Approximate values from a learned model for possibly hypothetical materials (not calculations)

Formula  Space group  System  Theory  Remark  Result
BaCr<sub>2</sub>O<sub>14</sub>P<sub>4</sub>  P-1  -  ML-DFT-HSE06  -  predicted VBM–CBM gap 4.97 eV
amorphous Si<sub>0.89</sub>Sr<sub>0.06</sub>Sc<sub>0.05</sub>O<sub>1.539</sub>N<sub>0.251</sub>  -  -  ML-DFT-r2SCAN  a learned potential made the glass  formation energy -2.66 eV/atom
amorphous W64Sc14P22  -  -  ML-DFT-r2SCAN  a learned potential made the glass  formation energy -0.06 eV/atom
interface of Ga<sub>0.375</sub>In<sub>0.625</sub>As with Ga<sub>0.9375</sub>In<sub>0.0625</sub>As, (001) orientation, at the in-plane lattice constant of InP  -  -  ML-HSE06 with spin–orbit coupling  this method failed a lab check  valence-band offset (In<sub>0.625</sub>Ga<sub>0.375</sub>As minus In<sub>0.0625</sub>Ga<sub>0.9375</sub>As) -0.12 eV
LaNaOTe  P4/nmm  vacancy on the tellurium sublattice  ML-DFT-HSE06  further charges may be stable  (0/-) defect level above the top of the valence band 3.00 eV
trigonal BeF<sub>2</sub> (10-11)/hexagonal MoTe<sub>2</sub> (0001) heterointerface  -  -  ML-r²SCAN+rVV10 with HSE06 band edges  -  valence-band offset (BeF<sub>2</sub> minus MoTe<sub>2</sub>) -7.00 eV
Cr<sub>3</sub>N<sub>12</sub>O<sub>23</sub>RuSe<sub>3</sub>  P2<sub>1</sub>  -  ML-r²SCAN, without spin-orbit coupling, over all directions  -  electron effective mass 14.3 m_0
monolayer PdS2 on Bi(01-12)  -  -  ML-r²SCAN+rVV10 with HSE06 band edges  this method failed a lab check  electron Schottky barrier 0.46 eV